CdH3SI3 in Pm by ML-r2SCAN+rVV10 → m_e* 0.42 m0
Zn2Al2PN5 in Pmmn, #59 by ML-r²SCAN → m_e* 0.39 m0